Properties predicted by machine learning (not calculations).

crystal, functional, remark, result
KTa0.25Nb0.75O3/K0.5Na0.5Ta0.75Nb0.25O3 on Ba0.5Ca0.5Hf0.5Ti0.5O3(001), an ML model of a dielectric-dependent hybrid with spin–orbit coupling, this method failed a lab check, valence band offset ΔE_v (positive if lower in K0.5Na0.5Ta0.75Nb0.25O3) 0.1 eV
SrGeO3/NaSbO3 interface grown on NdGaO3(001), an ML model of a dielectric-dependent hybrid with spin–orbit coupling, this method failed a lab check, valence band offset ΔE_v (positive if lower in NaSbO3) 1.0 eV
β-Ga2O3/β-Al0.75In0.5Ga0.75O3 on β-AlGaO3(010), an ML model of a dielectric-dependent hybrid with spin–orbit coupling, this method failed a lab check, valence band offset ΔE_v (positive if lower in β-Al0.75In0.5Ga0.75O3) -0.1 eV
CaHf0.25Sn0.75O3/SrHfO3 interface grown on KNbO3(001), an ML model of a dielectric-dependent hybrid with spin–orbit coupling, this method failed a lab check, valence band offset ΔE_v (positive if lower in SrHfO3) -0.2 eV
PbSnO3/Sr0.5Ca0.5HfO3 interface grown on LaScO3(001), an ML model of a dielectric-dependent hybrid with spin–orbit coupling, this method failed a lab check, valence band offset ΔE_v (positive if lower in Sr0.5Ca0.5HfO3) 1.0 eV
AgNbO3/BaZr0.5Ti0.5O3 on LaAl0.75Sc0.25O3(001), an ML model of a dielectric-dependent hybrid with spin–orbit coupling, this method failed a lab check, valence band offset ΔE_v (positive if lower in BaZr0.5Ti0.5O3) 1.0 eV
Ca0.5Pb0.5Zr0.5Hf0.5O3/KTaO3 interface grown on KTaO3(001), an ML model of a dielectric-dependent hybrid with spin–orbit coupling, this method failed a lab check, valence band offset ΔE_v (positive if lower in KTaO3) 1.1 eV
PbZrO3/Ba0.5Sr0.5ZrO3 interface grown on BaSnO3(001), an ML model of a dielectric-dependent hybrid with spin–orbit coupling, this method failed a lab check, valence band offset ΔE_v (positive if lower in Ba0.5Sr0.5ZrO3) 1.2 eV
BiGa0.75Sc0.25O3/KNbO3 interface grown on SrHfO3(001), an ML model of a dielectric-dependent hybrid with spin–orbit coupling, this method failed a lab check, valence band offset ΔE_v (positive if lower in KNbO3) 0.4 eV
PbHf0.25Sn0.75O3/K0.5Na0.5Nb0.5Sb0.5O3 on LaGaO3(001), an ML model of a dielectric-dependent hybrid with spin–orbit coupling, this method failed a lab check, valence band offset ΔE_v (positive if lower in K0.5Na0.5Nb0.5Sb0.5O3) 1.2 eV
β-AlIn0.5Ga0.5O3/β-(Al0.75Ga0.25)2O3 interface grown on β-Al1.25Ga0.75O3(010), an ML model of a dielectric-dependent hybrid with spin–orbit coupling, this method failed a lab check, valence band offset ΔE_v (positive if lower in β-Al1.5Ga0.5O3) 0.2 eV
β-(Al0.625Ga0.375)2O3/β-(Al0.375Ga0.625)2O3 interface grown on β-Ga2O3(−201), an ML model of a dielectric-dependent hybrid with spin–orbit coupling, this method failed a lab check, valence band offset ΔE_v (positive if lower in β-Al0.75Ga1.25O3) -0.2 eV
Ba0.5Pb0.5ZrO3/BaHf0.5Sn0.5O3 interface grown on PbHfO3(001), an ML model of a dielectric-dependent hybrid with spin–orbit coupling, this method failed a lab check, valence band offset ΔE_v (positive if lower in BaHf0.5Sn0.5O3) 1.0 eV
β-Al0.75In0.5Ga0.75O3/β-(Al0.625Ga0.375)2O3 interface grown on β-Ga2O3(−201), an ML model of a dielectric-dependent hybrid with spin–orbit coupling, this method failed a lab check, valence band offset ΔE_v (positive if lower in β-Al1.25Ga0.75O3) 0.6 eV
CaTiO3/CaZr0.5Ti0.5O3 on Ba0.5Pb0.5Zr0.5Sn0.5O3(001), an ML model of a dielectric-dependent hybrid with spin–orbit coupling, this method failed a lab check, valence band offset ΔE_v (positive if lower in CaZr0.5Ti0.5O3) 0.5 eV
β-Al0.5In0.5GaO3/β-Al0.25In0.25Ga1.5O3 interface grown on β-Ga2O3(010), an ML model of a dielectric-dependent hybrid with spin–orbit coupling, this method failed a lab check, valence band offset ΔE_v (positive if lower in β-Al0.25In0.25Ga1.5O3) 0.2 eV
AgSbO3/LaAl0.75In0.25O3 interface grown on SrZrO3(001), an ML model of a dielectric-dependent hybrid with spin–orbit coupling, this method failed a lab check, valence band offset ΔE_v (positive if lower in LaAl0.75In0.25O3) 0.6 eV
SrHfO3/KTaO3 interface grown on KNbO3(001), an ML model of a dielectric-dependent hybrid with spin–orbit coupling, this method failed a lab check, valence band offset ΔE_v (positive if lower in KTaO3) -0.2 eV
β-Al1.25Ga0.75O3/β-Al1.5In0.25Ga0.25O3 on β-In0.25Ga1.75O3(010), an ML model of a dielectric-dependent hybrid with spin–orbit coupling, this method failed a lab check, valence band offset ΔE_v (positive if lower in β-Al1.5In0.25Ga0.25O3) 0.1 eV
BaSn0.25Ti0.75O3/LaScO3 interface grown on SrZrO3(001), an ML model of a dielectric-dependent hybrid with spin–orbit coupling, this method failed a lab check, valence band offset ΔE_v (positive if lower in LaScO3) 0.1 eV
PbSn0.75Ti0.25O3/BaSnO3 interface grown on PrScO3(001), an ML model of a dielectric-dependent hybrid with spin–orbit coupling, this method failed a lab check, valence band offset ΔE_v (positive if lower in BaSnO3) 1.2 eV
K0.5Na0.5TaO3/K0.5Ag0.5Nb0.25Sb0.75O3 on PrScO3(001), an ML model of a dielectric-dependent hybrid with spin–orbit coupling, this method failed a lab check, valence band offset ΔE_v (positive if lower in K0.5Ag0.5Nb0.25Sb0.75O3) -0.2 eV
NaTa0.25Sb0.75O3/PbTiO3 interface grown on KTaO3(001), an ML model of a dielectric-dependent hybrid with spin–orbit coupling, this method failed a lab check, valence band offset ΔE_v (positive if lower in PbTiO3) -1.7 eV
LaScO3/Sr0.5Pb0.5SnO3 interface grown on Ba0.5Pb0.5SnO3(001), an ML model of a dielectric-dependent hybrid with spin–orbit coupling, this method failed a lab check, valence band offset ΔE_v (positive if lower in Sr0.5Pb0.5SnO3) -0.4 eV
Ba0.5Pb0.5HfO3/BaSnO3 interface grown on BaHf0.25Ti0.75O3(001), an ML model of a dielectric-dependent hybrid with spin–orbit coupling, this method failed a lab check, valence band offset ΔE_v (positive if lower in BaSnO3) 1.1 eV
β-Al1.5Ga0.5O3/β-Al1.25In0.5Ga0.25O3 on β-AlIn0.25Ga0.75O3(−201), an ML model of a dielectric-dependent hybrid with spin–orbit coupling, this method failed a lab check, valence band offset ΔE_v (positive if lower in β-Al1.25In0.5Ga0.25O3) -0.5 eV
La0.5Bi0.5Ga0.5Y0.5O3/Ba0.5Sr0.5GeO3 interface grown on PbSnO3(001), an ML model of a dielectric-dependent hybrid with spin–orbit coupling, this method failed a lab check, valence band offset ΔE_v (positive if lower in Ba0.5Sr0.5GeO3) 0.6 eV
BaSnO3/CaSnO3 interface grown on LaScO3(001), an ML model of a dielectric-dependent hybrid with spin–orbit coupling, this method failed a lab check, valence band offset ΔE_v (positive if lower in CaSnO3) 0.1 eV
PbHf0.25Ti0.75O3/YInO3 interface grown on K0.5Ag0.5NbO3(001), an ML model of a dielectric-dependent hybrid with spin–orbit coupling, this method failed a lab check, valence band offset ΔE_v (positive if lower in YInO3) 0.9 eV
SrSn0.25Ti0.75O3/LaGa0.5In0.5O3 interface grown on SrTiO3(001), an ML model of a dielectric-dependent hybrid with spin–orbit coupling, this method failed a lab check, valence band offset ΔE_v (positive if lower in LaGa0.5In0.5O3) 0.0 eV
SrSnO3/Ba0.5Sr0.5Hf0.25Sn0.75O3 interface grown on Ba0.5Ca0.5HfO3(001), an ML model of a dielectric-dependent hybrid with spin–orbit coupling, this method failed a lab check, valence band offset ΔE_v (positive if lower in Ba0.5Sr0.5Hf0.25Sn0.75O3) 0.0 eV
Ca0.5Pb0.5HfO3/BiSc0.25In0.75O3 interface grown on Sr0.5Pb0.5HfO3(001), an ML model of a dielectric-dependent hybrid with spin–orbit coupling, this method failed a lab check, valence band offset ΔE_v (positive if lower in BiSc0.25In0.75O3) 0.1 eV